Estimated by a model fitted to DFT

| compound | symmetry | system | functional | remark | result |
|---|---|---|---|---|---|
| rutile SnO2 | P42/mnm | Sr on Sn's site next to interstitial Fe | ML-HSE | shallow levels aren't counted | (2+/1+) defect level above the top of the valence band 0.26 eV |
| alpha-quartz GeO₂ | - | Ti_Ge-O_Ge complex | ML-HSE | shallow levels aren't counted | (0/2-) defect level above the top of the valence band 4.27 eV |
| zircon-type HfSiO₄ | - | Va_Hf-Sn_Si complex | ML-estimated HSE | shallow levels aren't counted | (2-/4-) defect level above the top of the valence band 2.32 eV |
| 4H-SiC | P6₃mc | Mg_Si-H_Si complex | ML-estimated HSE | shallow levels aren't counted | (0/1-) defect level above the top of the valence band 0.65 eV |
| cubic Y₂O₃ | Ia-3 | Zr_Y-As_O complex | ML-predicted HSE | shallow levels aren't counted | (3+/2+) defect level above the top of the valence band 1.66 eV |
| cubic BAs | F-43m | Ga on B's site next to Se on As's site | ML-HSE | shallow levels aren't counted | (1+/1-) defect level above the top of the valence band 1.74 eV |
| zinc-blende ZnS | F-43m | Ag on Zn's site next to F on S's site | ML-HSE | shallow levels aren't counted | (1+/0) defect level above the top of the valence band 0.18 eV |
| monoclinic ZrHfO₄ | Pc | W_Hf-K_Zr complex, an ordered alloy | ML-predicted HSE | shallow levels aren't counted | (2-/3-) defect level above the top of the valence band 4.07 eV |
| GaN | - | Mo_Ga-Mn_Ga complex | surrogate HSE | shallow levels aren't counted | (3+/2+) defect level above the top of the valence band 0.36 eV |
| theta-Al₂O₃ | - | Zn_Al-S_O complex | ML-predicted HSE | shallow levels aren't counted | (0/1-) defect level above the top of the valence band 2.09 eV |
| rutile TiO2 | P42/mnm | Cu on Ti's site next to interstitial C | surrogate HSE | shallow levels aren't counted | (1-/2-) defect level above the top of the valence band 2.62 eV |
| monoclinic ZrO₂ | P2₁/c | Liᵢ-Cᵢ complex | ML-HSE | shallow levels aren't counted | (1+/1-) defect level above the top of the valence band 3.3 eV |
| fluorite CeO₂ | - | Ti_Ce-N_O complex | ML-HSE | shallow levels aren't counted | (7+/5+) defect level above the top of the valence band 0.59 eV |
| wurtzite ZnO | P63mc | C on Zn's site next to a vacancy of O | ML-predicted HSE | shallow levels aren't counted | (1+/0) defect level above the top of the valence band 2.21 eV |
| diamond-cubic Ge | Fd-3m | C on Ge's site next to Ca on Ge's site | surrogate HSE | shallow levels aren't counted | (0/2-) defect level above the top of the valence band 0.29 eV |
| cubic diamond (C) | - | Cᵢ-Ti_C complex | ML-estimated HSE | shallow levels aren't counted | (0/1-) defect level above the top of the valence band 3.39 eV |
| GaP | - | Re_Ga-C_P complex | ML-estimated HSE | shallow levels aren't counted | (0/1-) defect level above the top of the valence band 1.47 eV |
| rhombohedral AlLaO₃ | R-3c | Niᵢ-Niᵢ complex | ML-estimated HSE | shallow levels aren't counted | (2+/1+) defect level above the top of the valence band 3.3 eV |
| beta-Si₃N₄ | P6₃/m | Sr_Si-Mg_Si complex | ML-estimated HSE | shallow levels aren't counted | (3-/4-) defect level above the top of the valence band 3.49 eV |
| zincblende SiGe | F-43m | Liᵢ-C_Si complex, an ordered alloy | ML-HSE | shallow levels aren't counted | (1+/1-) defect level above the top of the valence band 1.09 eV |
| orthorhombic HfO₂ | Pca2₁ | Nb_Hf-Mg_Hf complex | ML-HSE | shallow levels aren't counted | (1-/2-) defect level above the top of the valence band 4.21 eV |
| 2H-WS₂ | P6₃/mmc | Mg_W-C_W complex | ML-predicted HSE | shallow levels aren't counted | (0/1-) defect level above the top of the valence band 0.41 eV |
| molybdenite (MoS₂) | P6₃/mmc | Fᵢ-Si_Mo complex | ML-estimated HSE | shallow levels aren't counted | (1-/2-) defect level above the top of the valence band 0.89 eV |
| α-quartz SiO2 | P3221 | interstitial Cr next to interstitial Cu | surrogate HSE | shallow levels aren't counted | (1+/0) defect level above the top of the valence band 5.39 eV |